ML-r²SCAN+rVV10 predicts that melt-quenched amorphous Si₀.₉₇Al₀.₀₃O₀.₆₂₈N₀.₉₀₄ (remark: a learned potential made the glass) has an elastic modulus (E) of 186 GPa.

ML-r²SCAN+rVV10 predicts that melt-quenched amorphous 50.9ZrO₂·18.3Y₂O₃·30.8SiO₂ (remark: a learned potential made the glass) has a volumetric mass density of 4.65 g cm⁻³.

ML-r²SCAN+rVV10 predicts that tetragonal Sr₂Nb₅O₉(001) with a cubic YMg(100) overlayer, lattice match 2 (remark: this method failed a lab check) has a work of separation W_sep of 2.32 J m⁻².

ML-r²SCAN+rVV10 with HSE06 band edges gives P4/nmm TaMoN(001) on Pmn21 Ag3PS4(100) (remark: this method failed a lab check) an electron barrier height of 0.58 eV.